This document contains no calculations or measurements, only machine-learned estimates of what each named method would give. Some random noise has been added.

The ML-estimated HSE06 result for the binding energy (positive if they attract) (between neutral defects) of the Sn_Ti-Pt_i complex in rutile (TiO2) is about 0.57 eV.
The binding energy (positive if they attract) (between neutral defects) for the arsenic-arsenic pair (As_{O}–As_{O}) in tetragonal SrTiO₃, according to ML-estimated HSE06, is 2.03 eV.
For the Se_{F}-Bi_{Ca} complex in fluorite calcium fluoride, we find the ML-estimated HSE06 pair binding energy (energy cost of separating the pair) for neutral defects to be 4.94 eV.
Next is the Mg–Ga complex (Mg_{Sc}–Ga_{Sc}) in C-type scandia, where ML-estimated HSE06 puts the binding energy (positive if they attract) (between neutral defects) at 0.65 eV.
Checked the ML-estimated HSE06 binding energy E$_{b}$ for neutral defects (isolated defects minus complex) for F on O's site next to interstitial Zr in ceria (CeO2) (Fm-3m) and got 0.35 eV.
In the case of a pair made of Sn at the Hf position and W at the Hf position (SnHf–WHf) in zircon-type hafnium silicate, the binding energy Eb for neutral pair from neutral constituents (> 0 is attractive) from ML-estimated HSE06 is 0.85 eV.
The ML-estimated HSE06 binding energy (positive if they attract) (between neutral defects) for the Ni(Ti)-Pd(Ti) associate in rutile TiO2 (P42/mnm) is 0.8 eV.
Checked the ML-estimated HSE06 binding energy (positive if they attract) (between neutral defects) for O$_{i}$–Sc$_{Si}$ in 4H-SiC and got about 1.48 eV.
